# Neural-network predictions

According to ML-r²SCAN, quasi-harmonic to first order, Sc2ZrCu3 (Cmmm) has a mean linear thermal expansion at 300 K by r2SCAN of 12.0 10⁻⁶/K.